Task: estimate the ML-r2SCAN meta-GGA result for Ba3ScPt2Rh2 (Cc).
Answer: bulk modulus 47 GPa

Task: estimate the ML-r2SCAN+rVV10 with HSE06 band edges result for the cubic AlP(110)/cubic Ca3BiN(100) interface.
Answer: conduction band offset ΔEc (positive if lower in Ca3BiN) -0.24 eV

Q: What does ML-r2SCAN meta-GGA give for Ga2O (Cmcm)?
A: The imaginary part of the interband dielectric function at 1.25 eV is 16.8.

Task: estimate the ML-r2SCAN meta-GGA result for Mn6Pt6Rh5Zn15 (Pm).
Answer: daylight transmittance of a 10 nm film 22.6 %

Q: What does ML-r2SCAN meta-GGA give for Fe16Al47Zn (Cm)?
A: The E-modulus is 207 GPa.

Task: estimate the ML-r2SCAN+rVV10 shifted to the HSE06 gap result for As2S6Te (R3).
Answer: theoretical maximum power conversion efficiency of a 0.5 μm thick solar cell from direct absorption 22.5 %

Task: estimate the ML-r2SCAN+U result for CrCuNi2O6 (R-3m).
Answer: net spin moment 0.163 μB/atom

Q: What does ML-r2SCAN meta-GGA give for F3Hg8IO8Rb4 (P-3)?
A: The strongest IR peak position is 534 cm-1.

Q: What does ML-r2SCAN shifted to the HSE06 gap give for Cu2ErInO7Sr2 (Ima2)?
A: The RI at 589 nm (along c) is 2.42.

Q: What does ML-r2SCAN meta-GGA give for CuSb3(AsO4)6 (R3) (at 300 K)?
A: The 4ph percentage of the scattering rate of heat-carrying modes is 23.3.

Q: What does ML-r2SCAN+rVV10 give for rhombohedral LaCuO2(01-12) deposited on cubic BaSnO3(110)?
A: The interface dipole is -0.53 eV.

Q: What does ML-r2SCAN+rVV10 give for ZrSnTe3S (Cmc21)?
A: The estimated band-gap deformation potential dE_g/d ln V is 2.38 eV.